Crystal, Functional, Remark, Threshold-voltage change (ΔVTH) [V]
a-SiO₂/a-HfO₂ interface with B–Th oxide interlayer (cation ratio 50:50), ML-r2SCAN, a learned potential made the glass; this method failed a lab check; the HfO2 is largely crystalline, -0.330
a-SiO₂/a-HfO₂ interface with Al–Sm oxide interlayer (cation ratio 50:50), ML-r2SCAN, a learned potential made the glass; this method failed a lab check; the HfO2 is largely crystalline, -0.253
amorphous SiO2/HfO2 with an oxide layer of 75% Na and 25% Sr, ML-r2SCAN, a learned potential made the glass; this method failed a lab check; the HfO2 is largely crystalline, -1.528
a-SiO₂/a-HfO₂ interface with Ge–Mo oxide interlayer (cation ratio 50:50), ML-r2SCAN, a learned potential made the glass; this method failed a lab check; the HfO2 is largely crystalline, -0.189
a-SiO₂/a-HfO₂ interface with Dy–Zr oxide interlayer (cation ratio 50:50), ML-r2SCAN, a learned potential made the glass; this method failed a lab check; the HfO2 is largely crystalline, -0.233
a-SiO₂/a-HfO₂ interface with P–Mg oxide interlayer (cation ratio 50:50), ML-r2SCAN, a learned potential made the glass; this method failed a lab check; the HfO2 is largely crystalline, -0.331
a-SiO₂/a-HfO₂ interface with La–Gd oxide interlayer (cation ratio 50:50), ML-r2SCAN, a learned potential made the glass; this method failed a lab check; the HfO2 is largely crystalline, -0.564
"a-SiO₂/a-HfO₂ (U oxide layer, 10.9×10¹⁴ cations cm⁻²)", ML-r2SCAN, a learned potential made the glass; this method failed a lab check; the HfO2 is largely crystalline, -0.257
amorphous SiO2/HfO2 with an oxide layer of 75% Pb and 25% Sc, ML-r2SCAN, a learned potential made the glass; this method failed a lab check; the HfO2 is largely crystalline, -0.759
a-SiO₂/a-HfO₂ interface with Nd–Pr oxide interlayer (cation ratio 50:50), ML-r2SCAN, a learned potential made the glass; this method failed a lab check; the HfO2 is largely crystalline, -0.607
a-SiO₂/a-HfO₂ interface with Ce–La oxide interlayer (cation ratio 50:50), ML-r2SCAN, a learned potential made the glass; this method failed a lab check; the HfO2 is largely crystalline, -0.541
a-SiO₂/a-HfO₂ interface with Ca–Tm oxide interlayer (cation ratio 75:25), ML-r2SCAN, a learned potential made the glass; this method failed a lab check; the HfO2 is largely crystalline, -0.739
"a-SiO₂/a-HfO₂ (Nd oxide layer, 10.9×10¹⁴ cations cm⁻²)", ML-r2SCAN, a learned potential made the glass; this method failed a lab check; the HfO2 is largely crystalline, -0.574
a-SiO₂/a-HfO₂ interface with Sm–Mo oxide interlayer (cation ratio 50:50), ML-r2SCAN, a learned potential made the glass; this method failed a lab check; the HfO2 is largely crystalline, -0.324
amorphous SiO2/HfO2 with an oxide layer of 50% Yb and 50% Zr, ML-r2SCAN, a learned potential made the glass; this method failed a lab check; the HfO2 is largely crystalline, -0.148
a-SiO₂/a-HfO₂ interface with La–Mo oxide interlayer (cation ratio 50:50), ML-r2SCAN, a learned potential made the glass; this method failed a lab check; the HfO2 is largely crystalline, -0.442